Estimated by a model fitted to DFT

| Crystal | Symmetry | System | Method | Result |
|---|---|---|---|---|
| ZnO | P63mc | interstitial Ni diffusion, wurtzite, charge +1 | ML-estimated HSE06 | energy barrier for diffusion (excluding formation) 0.4 eV |
| AlN | - | Te interstitial carrying total charge +2, wurtzite | estimated r2SCAN | rate-limiting migration barrier 1.74 eV |
| θ-Al2O3 | - | interstitial Si atoms in the +2 charge state | surrogate r2SCAN | migration barrier 0.97 eV |
| orthorhombic YF3 | - | -1 state of Br(F) diffusing via V(F) | ML-predicted HSE06 | migration barrier 2.4 eV |
| MgO | - | interstitially diffusing As with charge +1, rock-salt | ML-predicted r2SCAN | long-range migration barrier 1.08 eV |
| Y2O3 | Ia-3 | sulfur migration by the interstitial mechanism, bixbyite, charge -2 | surrogate r2SCAN | migration barrier 1.61 eV |
| SiGe | - | interstitial Mg [0], ordered zinc-blende | surrogate r2SCAN | migration barrier 1.38 eV |
| GaN | P63mc | H on interstitial sites in charge state -1, wurtzite | surrogate HSE06 | long-range migration barrier 1.36 eV |
| SiC | P63mc | N atom at an interstitial site carrying total charge -2, 4H | ML-r2SCAN | migration energy 2.25 eV |
| In2O3 | Ia-3 | migration of interstitial C, bixbyite, charge 0 | ML-r2SCAN | hopping barrier for long-range diffusion 2.18 eV |
| BN | F-43m | germanium migration by the interstitial mechanism, zinc-blende, charge 0 | estimated r2SCAN | migration barrier 1.52 eV |
| zinc-blende ZnS | - | mobile interstitial Zr with charge 0 | estimated r2SCAN | long-range migration barrier 1.17 eV |
| AlAs | F-43m | Al-site Zr with an adjacent Al vacancy carrying total charge -2, zinc-blende | estimated r2SCAN | rate-limiting migration barrier 1.96 eV |
| CdTe | F-43m | Zr migration by the interstitial mechanism, zinc-blende, charge +1 | ML-predicted r2SCAN | migration barrier 1.22 eV |
| SnO2 | - | interstitial Si atoms with charge 0, rutile | ML-estimated r2SCAN | activation energy for migration 0.8 eV |
| HfO2 | Pca21 | Au migration by the interstitial mechanism, polar orthorhombic, charge +1 | surrogate HSE06 | migration barrier 1.22 eV |
| Al | Fm-3m | Lu_Al + V_Al complex, fcc | ML-r2SCAN | migration barrier 1.31 eV |
| rhombohedral lithium tantalate | - | vanadium hopping between interstitial positions, q=+2 | surrogate DFT (r2SCAN) | migration barrier 2.22 eV |
| Si | Fd-3m | W migration by the interstitial mechanism, diamond-cubic, charge 0 | surrogate r2SCAN | migration barrier 1.97 eV |
| BeO | P63mc | diffusing Mo interstitials in the 0 charge state, wurtzite | estimated r2SCAN | kinetic barrier to long-range diffusion 1.92 eV |
| CaF2 | Fm-3m | Zr atom at an interstitial site with charge +2, fluorite-type | ML-HSE06 | migration barrier 1.99 eV |
| tetragonal SrTiO3 | - | interstitial Mo, q = +3 | ML-estimated r2SCAN | migration enthalpy 2.32 eV |
| SnO | P4/nmm | vanadium migration by the interstitial mechanism, tetragonal, charge +4 | ML-estimated HSE06 hybrid DFT | migration barrier 1.04 eV |
| rhombohedral yttrium oxide fluoride | - | interstitial vanadium diffusion, q = 0 | ML-HSE06 | migration barrier 2.06 eV |
| C | Fd-3m | Ru migration by the interstitial mechanism, diamond-cubic, charge +2 | ML-predicted r2SCAN | migration energy 3.74 eV |
| zinc-blende InP | - | interstitial Pd atoms, q = +2 | surrogate HSE06 | hopping barrier for long-range diffusion 0.88 eV |
| Cu2O | Pn-3m | Hf atom at an interstitial site in charge state +3, cuprite | surrogate r2SCAN | rate-limiting migration barrier 0.89 eV |
| GaAs | - | Te_i in the +1 charge state, zinc-blende | estimated r2SCAN | hopping barrier for long-range diffusion 1.06 eV |
| rock-salt ZrN | - | P on Zr moving with a neighbouring V_Zr | surrogate r2SCAN | migration barrier 4.13 eV |
| TiO2 | P42/mnm | migration of interstitial Mo, rutile, charge +4 | ML-HSE06 | kinetic barrier to long-range diffusion 1.64 eV |
| ZnTe | F-43m | S atom at an interstitial site carrying total charge +1, zinc-blende | surrogate r2SCAN | hopping barrier for long-range diffusion 0.59 eV |
| Sc2O3 | Ia-3 | Pd_int with charge +1, bixbyite | ML-r2SCAN | migration enthalpy 1.12 eV |